Estimates for ideal, clean interfaces

ML-r²SCAN+rVV10 run on CuAu(101) on ZrN(110) (rock salt structure) (remark: this method has passed no lab check, and failed one on pairs that react) finished: work of separation = 2.82 J m⁻²
ML-r²SCAN+rVV10 run on orthorhombic CoB(001)/NaCl-type KI(110) junction (remark: this method failed a lab check: work of separation) finished: work of separation = 0.71 J m⁻²
ML-r²SCAN+rVV10 run on P42/mnm SnO2(100) on P4/nmm LaSF(001) finished: work of separation = 0.51 J m⁻²
ML-r²SCAN+rVV10 run on cubic LaAlO3(100)/orthorhombic La3TaO7(100) junction finished: work of separation = 2.47 J m⁻²